Values estimated by a neural network for materials that may not exist (not calculations).

We ran ML-HSE06 with spin–orbit coupling on the In0.4375Al0.5625As0.625P0.375/Ga0.25Al0.75As interface on a (001) AlAs0.8125Sb0.1875 substrate (remark: this method failed a lab check) and found that its hole barrier from the first layer into the second is -0.1 eV.
We ran ML-HSE06 with spin–orbit coupling on the Ge/In0.4375Al0.3125Ga0.25P interface on a (001) GaAs substrate (remark: this method failed a lab check) and found that its hole barrier from the first layer into the second is 1.2 eV.
We ran ML-HSE06 with spin–orbit coupling on the Mg0.875Cd0.125Te/HgSe interface on a (001) GaSb substrate (remark: this method failed a lab check) and found that its hole barrier from the first layer into the second is -0.2 eV.
We ran ML-HSE06 with spin–orbit coupling on Al0.6875Ga0.3125As0.75P0.25/In0.4375Al0.5625As0.1875P0.8125 on AlAs0.75P0.25(001) (remark: this method failed a lab check) and found that its hole barrier from the first layer into the second is 0.2 eV.
When CdO/GaN on GaN(10−10) is calculated with ML-HSE06 with spin–orbit coupling (remark: this method failed a lab check), the hole barrier from the first layer into the second is 0.4 eV.
We ran ML-HSE06 with spin–orbit coupling on the Ga0.5Al0.5P/Ga0.625Al0.375P interface on a (001) GaP substrate (remark: this method failed a lab check) and found that its hole barrier from the first layer into the second is -0.1 eV.
We ran ML-HSE06 with spin–orbit coupling on the Cd0.8125Zn0.1875Se/Ga0.25Al0.75Sb interface on a (001) Zn0.375Cd0.625Se substrate (remark: this method failed a lab check) and found that its hole barrier from the first layer into the second is -1.4 eV.
When the AlP/Ge0.875Si0.125 interface on a (110) GaAs substrate is calculated with ML-HSE06 with spin–orbit coupling (remark: this method failed a lab check), the hole barrier from the first layer into the second is -1.5 eV.
We ran ML-HSE06 with spin–orbit coupling on the Hg0.4375Zn0.1875Mg0.375S/Ge0.34375Si0.65625 interface on a (001) Ge substrate (remark: this method failed a lab check) and found that its hole barrier from the first layer into the second is -1.4 eV.
When Hg0.3125Zn0.625Cd0.0625S0.625Se0.375/Hg0.3125Zn0.6875S0.9375Se0.0625 on AlP(001) is calculated with ML-HSE06 with spin–orbit coupling (remark: this method failed a lab check), the hole barrier from the first layer into the second is 0.3 eV.
When the Ge0.3125Si0.6875/Ge0.28125Si0.71875 interface on a (001) Si substrate is calculated with ML-HSE06 with spin–orbit coupling (remark: this method failed a lab check), the hole barrier from the first layer into the second is 0.0 eV.
When the Ge0.65625Si0.34375/Ge0.25Au0.75 interface on a (001) GaAs substrate is calculated with ML-HSE06 with spin–orbit coupling (remark: this method failed a lab check), the hole barrier from the first layer into the second is 0.2 eV.
We ran ML-HSE06 with spin–orbit coupling on the Al0.3125In0.6875P/Zn0.5Hg0.5Se interface on a (001) InP substrate (remark: this method failed a lab check) and found that its hole barrier from the first layer into the second is 0.0 eV.
We ran ML-HSE06 with spin–orbit coupling on the In0.25Al0.125Ga0.625N/Ga0.875In0.125N interface on a (0001) GaN substrate (remark: this method failed a lab check) and found that its hole barrier from the first layer into the second is 0.0 eV.
When In0.3125Ga0.6875As0.1875P0.8125/GaP on GaAs(001) is calculated with ML-HSE06 with spin–orbit coupling (remark: this method failed a lab check), the hole barrier from the first layer into the second is 0.0 eV.
When In0.375Ga0.625As0.0625Sb0.9375/Al0.25Ga0.75As0.625P0.375 on GaAs(001) is calculated with ML-HSE06 with spin–orbit coupling (remark: this method failed a lab check), the hole barrier from the first layer into the second is 1.5 eV.
When In0.875Al0.125P0.625Sb0.375/GaAs0.3125Sb0.6875 on In0.5Al0.5As(001) is calculated with ML-HSE06 with spin–orbit coupling (remark: this method failed a lab check), the hole barrier from the first layer into the second is -0.3 eV.
We ran ML-HSE06 with spin–orbit coupling on the GaAs0.4375P0.4375Sb0.125/AlP0.1875As0.8125 interface on a (001) Ge substrate (remark: this method failed a lab check) and found that its hole barrier from the first layer into the second is 0.7 eV.
When the In0.375Al0.625As0.9375Sb0.0625/Al0.4375In0.5625P interface on a (110) GaAs substrate is calculated with ML-HSE06 with spin–orbit coupling (remark: this method failed a lab check), the hole barrier from the first layer into the second is 0.7 eV.
When the Ga0.75In0.25Sb/Ga0.0625Al0.9375Sb interface on a (110) InP substrate is calculated with ML-HSE06 with spin–orbit coupling (remark: this method failed a lab check), the hole barrier from the first layer into the second is 0.5 eV.
We ran ML-HSE06 with spin–orbit coupling on In0.1875Ga0.8125As0.1875Sb0.8125/In0.8125Al0.1875As0.125P0.875 on InP(001) (remark: this method failed a lab check) and found that its hole barrier from the first layer into the second is 1.2 eV.
When the Cd0.5625Zn0.4375Se/Hg0.1875Cd0.125Mg0.6875Se interface on a (001) Zn0.5Cd0.5Se substrate is calculated with ML-HSE06 with spin–orbit coupling (remark: this method failed a lab check), the hole barrier from the first layer into the second is 0.3 eV.
We ran ML-HSE06 with spin–orbit coupling on the Mg0.1875Cd0.8125Se/AlSb interface on a (001) GaSb substrate (remark: this method failed a lab check) and found that its hole barrier from the first layer into the second is -1.3 eV.
When the Ga0.5In0.5As/In0.625Al0.3125Ga0.0625As0.75P0.25 interface on a (110) GaAs0.5P0.5 substrate is calculated with ML-HSE06 with spin–orbit coupling (remark: this method failed a lab check), the hole barrier from the first layer into the second is 0.3 eV.